Estimated by a model fitted to DFT

Within ML-estimated HSE06, substitutional Mg on the Zr sublattice paired with Ti replacing a Zr atom in HfZrO4 (Pc) (an ordered alloy) (remark: shallow levels aren't counted) is found to have a transition level above valence band (0/-2) of 1.19 eV.
Within ML-estimated HSE06, Cd on the Zn sublattice with one N atom in place of a host O atom as its nearest neighbour in wurtzite ZnO (P63mc) (remark: shallow levels aren't counted) is found to have a +3/0 level relative to the VBM of 0.54 eV.
A Fe_Zr substitution paired with tantalum on the zirconium site in m-ZrO2 was studied in surrogate HSE06 (remark: shallow levels aren't counted), where its ε(-1/-2) referenced to the valence band edge equals 4.97 eV.
Within estimated HSE06, a vacant Hf site next to an extra, interstitial O atom in polar orthorhombic HfO2 (remark: shallow levels aren't counted) is found to have a +2/0 level, VBM-referenced of 1.09 eV.